To the reader: each result here is what a machine-learned model estimates the named functional would give, not a calculation or measurement. Some random noise has been added.

With exchange and correlation described by estimated r2SCAN, the interfacial segregation energy for a substitutional Sb atom sitting between the amorphous La0.6Al0.4O1.5 film and the Ge(001) surface (remark: an idealized interface; a learned potential made the glass) is -0.4 eV.
What does estimated HSE06 give for the association energy (energy released on pairing, with all species neutral) of rutile GeO2 containing H at an interstitial site and a single vanadium interstitial as nearest neighbours? about 0.1 eV.
For an overlayer of In(101) on Al-ended V2AlC(0001) (211 MAX structure) with an amount of Cl equivalent to 0.43 ML at the buried interface (remark: not checked against measurements), we find the estimated r2SCAN interfacial work of separation (both surfaces relaxed, impurity retained by the one that binds it more strongly) to be 0.45 J/m2.
Estimated r2SCAN predicts the interfacial segregation energy for N substituting for Si at the interface of SiGe(110) with an overlayer of Sb (arsenic type) (remark: an idealized interface) to be -1.6 eV.
In the case of Rh(111) on IrO2(110) (rutile structure) with Cl at 0.10 monolayer coverage where the two meet (remark: not checked against measurements), the relaxed separation work from estimated r2SCAN is 1.29 J/m².
Estimated HSE06 interstitial trapping energy (energy before capture minus energy after, neutral charge states throughout) for an extra N atom between lattice sites added to the Al4V complex in Ge: 6.4 eV.
In the case of N at a site normally held by Ge next to an interstitial W atom in SiGe (F-43m), the pair binding energy (energy of the isolated neutral defects minus that of the neutral pair) from estimated HSE06 is 2.4 eV.
The table lists the estimated HSE06 pairing energy (isolated neutral defects minus neutral pair, positive if bound) for a defect pair in germanium with interstitial C next to the Mg_Ge substitutional defect as about 2.2 eV.
Note on the CuAu(101)-on-cuprite-type Cu2O(111) interface carrying 7.5 P atoms per square nanometre (remark: this method failed a lab check: a work of adhesion's change between two substrates): relaxed work of separation (impurity left on the energetically preferred surface) with estimated r2SCAN+rVV10 is about 1.2 J/m2.
The estimated HSE06 neutral complex binding energy for a complex of the H-on-S substitution and substitutional Cu on the W site at nearest-neighbour separation in monolayer WS2 is about 1.76 eV.
Estimated defect-defect binding energy for the nearest-neighbour pair of one Zn atom in an interstitial position and an interstitial Sc atom in SiGe (F-43m) (remark: all defects neutral) (estimated HSE06): 0.92 eV.
Entry for the vacancy-dopant cluster Mg4V in germanium after capturing the N interstitial (remark: all defects neutral): estimated HSE06 interstitial-to-cluster binding energy = 5.08 eV.
The estimated r2SCAN result for the segregation energy (energy change on moving the dopant from inside the semiconductor to its most stable interface site) of a single Cr interstitial where Ti (hcp) meets Ge(110) (remark: an idealized interface) is -3.43 eV.
